Estimates for ideal, clean interfaces

estimated r²SCAN+rVV10 run on LaNbO₄ (221̄)/Ag₃PSe₄ (010) interface finished: work of separation = 0.69 J/m^2
estimated r²SCAN+rVV10 run on Pa (110)/monoclinic Ga₂O₃ (100) interface (remark: this method failed a lab check: work of separation) finished: work of separation = 2.59 J/m^2
estimated r²SCAN+rVV10 run on C2/c NdB3O6(10-1) on P-43m Cu3NbS4(100) finished: work of separation = 0.62 J/m^2
estimated r²SCAN+rVV10 run on PtGe₂ (110)/CuAu (001) interface finished: work of separation = 2.85 J/m^2